Read every value below as a machine-learned estimate of what the stated method would give, not as a calculation or measurement. Some random noise has been added.

Checked the ML-HSE06 incremental interstitial binding energy for an extra Zn atom between lattice sites trapped by a vacancy with one Ga on neighbouring lattice sites in germanium (remark: all defects neutral) and got 4.4 eV.
As for the HfMo2 (relaxed from COD 1522747)/SiGe(001) interface with interstitial F (remark: an idealized interface), the segregation energy (energy change on moving the dopant from inside the semiconductor to its most stable interface site) with ML-r2SCAN comes out at -1.5 eV.
For the S interstitial adjacent to an extra W atom between lattice sites in monoclinic HfO2 (remark: all defects neutral), the ML-HSE06 defect-pair binding energy is 3.70 eV.
Next is Ti at an interstitial site at the interface of Cr3Ga (relaxed from COD 1524415) on Si(001) (remark: an idealized interface), where ML-r2SCAN puts the energy of segregation (dopant at the optimal interface site minus dopant in the semiconductor) at -2.5 eV.
